# Predictions of a model fitted to DFT for real and hypothetical materials

Ba11Ga9C60 (Amm2, No. 38) was studied in ML-r²SCAN, where its resistivity ρ at 300 K equals 17.0 uOhm cm.
MgAl3Ir6O2 (P6mm, No. 183) was studied in ML-r²SCAN, where its resistivity ρ at 300 K equals 21.8 uOhm cm.
Within ML-r²SCAN, BaSr2Al2Ge2 (Immm) is found to have a resistivity ρ at 300 K of 69 uOhm cm.
DyPd2Si (Amm2, No. 38) was studied in ML-r²SCAN, where its resistivity ρ at 300 K equals 50 uOhm cm.
Within ML-PBEsol+SOC, Tc3Sn (Pm-3n, No. 223) is found to have a resistivity ρ at 300 K of 79 uOhm cm.
Within ML-r²SCAN, SrCaSi4 (I-4m2, No. 119) is found to have a resistivity ρ at 300 K of 31.7 uOhm cm.
InSn6As3N (P3m1, No. 156) was studied in ML-r²SCAN, where its resistivity ρ at 300 K equals 66 uOhm cm.
Within ML-r²SCAN, tantalum triselenide (Cmcm, No. 63) is found to have a resistivity ρ at 300 K of 68 uOhm cm.
Within ML-r²SCAN, La2MgNi9 (R3m) is found to have a resistivity ρ at 300 K of 47 uOhm cm.
Hf2TiN3 (P-3m1, No. 164) was studied in ML-PBEsol+SOC, where its resistivity ρ at 300 K equals 19.7 uOhm cm.
Nb3Pt (Pm-3n, No. 223) was studied in ML-PBEsol+SOC, where its resistivity ρ at 300 K equals 167 uOhm cm.
Within ML-r²SCAN, Pr2Ni2Rh (P4/mbm, No. 127) is found to have a resistivity ρ at 300 K of 44.3 uOhm cm.
Within ML-PBEsol, ScMn3Si (P4/nmm) is found to have a resistivity ρ at 300 K of 136 uOhm cm.
Within ML-r²SCAN, Ti2ZrN3 (Cmcm, No. 63) is found to have a resistivity ρ at 300 K of 32.3 uOhm cm.
Within ML-r²SCAN, Ba2Ni3Ge2 (P4/mmm, No. 123) is found to have a resistivity ρ at 300 K of 50 uOhm cm.
Within ML-PBEsol, Pt5Pd4 (I4/mmm, No. 139) is found to have a resistivity ρ at 300 K of 11.4 uOhm cm.